Estimated by a model fitted to DFT

{"formula": "ferroelectric orthorhombic HfO2", "case": "Ti on Hf's site next to interstitial Li", "xc": "estimated HSE06", "remark": "shallow levels aren't counted", "thermodynamic +2/+1 level above the valence band [eV]": 0.45}